{"compound": "Li2MnI4", "space_group": "I-42m, No. 121", "method": "ML-r2SCAN+U+rVV10", "enthalpy of formation [eV atom⁻¹]": -1.09}
{"compound": "La3IrPd2", "space_group": "P4/mmm, No. 123", "method": "ML-r2SCAN", "estimated band-gap energy [eV]": 0.00}
{"compound": "Hf2ZnN", "space_group": "P63/mmc", "system": "(10-10) surface", "method": "ML-r2SCAN", "surface energy per unit area [J/m^2]": 1.64}
{"compound": "HfPa2Ag3SbO10", "space_group": "Cm, No. 8", "method": "ML-r2SCAN, quasi-harmonic to first order", "mean linear thermal expansion coefficient at 300 K from r2SCAN [ppm/K]": 5.4}
{"compound": "KAl2SbO6", "space_group": "P1, No. 1", "method": "ML-r2SCAN", "electronic part of the relative permittivity at the r²SCAN level": 2.79}
{"compound": "Sr3B2S6", "space_group": "C2/c, No. 15", "system": "chlorine incorporated on the sulfur sublattice (ClS)", "method": "ML-HSE06", "remark": "further charges may be stable", "(0/+1) thermodynamic transition level above the valence band edge [eV]": 2.51}
{"compound": "P63/mcm Ti5Si3(10-10) on P-43m Cu3VSe4(110)", "method": "ML-r2SCAN+rVV10 with HSE06 band edges", "remark": "this method failed a lab check", "Schottky barrier Φ_n [eV]": 0.56}
{"compound": "RaZrO3", "space_group": "Pmn21, No. 31", "system": "oxygen vacancy diffusion, ion charge: -2, path: the easiest", "method": "ML-HSE06 on a learned potential's paths", "migration energy ΔE_m [eV]": 0.54}
{"compound": "amorphous SiO2/HfO2 stack with a layer of scandium oxide", "method": "ML-r2SCAN", "remark": "a learned potential made the glass; this method failed a lab check; the HfO2 is largely crystalline", "V_t shift [V]": -0.118}
{"compound": "Nb3Ge(110)/K2MgH4(001) stack", "method": "ML-r2SCAN+rVV10 with HSE06 band edges", "remark": "this method failed a lab check", "Schottky barrier Φ_n [eV]": 1.08}
{"compound": "ordered K0.5Na0.5CaAs", "space_group": "Cm, No. 8", "method": "ML-r2SCAN", "remark": "without LO-TO splitting", "maximum zone-center phonon frequency (no LO-TO splitting) [cm⁻¹]": 228}
{"compound": "Hf3V2Ga3", "space_group": "P63/mcm, No. 193", "method": "ML-r2SCAN", "compression modulus [GPa]": 130}